Neural-network predictions for possibly hypothetical materials

Compound; Space group; Method; Result
K26H33IN4O8; P-1, triclinic; ML-r2SCAN+rVV10; effective mass of a hole (m*h) 20.1 mₑ
Sc2TlCuNi2O6; P4/nmm, tetragonal; ML-r2SCAN+U; effective mass of a hole (m*h) 1.84 mₑ
Cu2HfS3; P21/m, monoclinic; ML-r2SCAN+rVV10; effective mass of a hole (m*h) 1.04 mₑ
Ho2OCl3; C2/m; ML-r2SCAN+rVV10; effective mass of a hole (m*h) 11.3 mₑ
CsBe2H5; P4132, cubic; ML-r²SCAN; effective mass of a hole (m*h) 3.5 mₑ
RuH6C4O4; P21/m, monoclinic; ML-r2SCAN+rVV10; effective mass of a hole (m*h) 8.8 mₑ
Y2CdCoO6; P-42m; ML-r2SCAN+U; effective mass of a hole (m*h) 2.75 mₑ
Cu2PSe3; P21/c, monoclinic; ML-r2SCAN+rVV10; effective mass of a hole (m*h) 1.29 mₑ
KIn(SeO4)2; Cm; ML-r²SCAN; effective mass of a hole (m*h) 4.4 mₑ
SrCaCu(PO4)2; Cmm2, orthorhombic; ML-r2SCAN+U; effective mass of a hole (m*h) 8.4 mₑ
RbKLiAlF6; Pnma, orthorhombic; ML-r²SCAN; effective mass of a hole (m*h) 14.2 mₑ
Mg2ZnTe3Pd3O18; C2/c, monoclinic; ML-r²SCAN; effective mass of a hole (m*h) 4.8 mₑ
C13H12Cl2N2OZn; P-1; ML-r2SCAN+rVV10; effective mass of a hole (m*h) 7.8 mₑ
K3Zn4As3P2; P63/mmc, hexagonal; ML-r2SCAN+rVV10; effective mass of a hole (m*h) 0.43 mₑ
KPuSc2As2Ir2O14; Cc; ML-r²SCAN; effective mass of a hole (m*h) 8.8 mₑ
YRhO3; Pnma, orthorhombic; ML-r2SCAN, averaged at 300 K, over all directions; avg. mh* 2.34 mₑ
Ag15CuB16O32; P1, triclinic; ML-r²SCAN; effective mass of a hole (m*h) 10.6 mₑ
Na8HfSi6O18; R-3m, rhombohedral; ML-r²SCAN; effective mass of a hole (m*h) 4.8 mₑ
Tl3Y3NpS8; R-3m, rhombohedral; ML-r2SCAN+rVV10; effective mass of a hole (m*h) 0.87 mₑ
Ca4TaAlAgAuO10; P-1, triclinic; ML-r²SCAN; effective mass of a hole (m*h) 1.82 mₑ
Ba3Al2IClO5; P-1, triclinic; ML-r2SCAN+rVV10, without spin-orbit coupling, averaged at 300 K, over all directions; avg. mh* 4.0 mₑ
NaCd2InSe4; Cm, monoclinic; ML-r2SCAN+rVV10; effective mass of a hole (m*h) 0.79 mₑ
C22H12P2O2S; Pmc21, orthorhombic; ML-r2SCAN+rVV10; effective mass of a hole (m*h) 6.9 mₑ
Sr15Ti16SnO48; I4mm, tetragonal; ML-r²SCAN; effective mass of a hole (m*h) 1.58 mₑ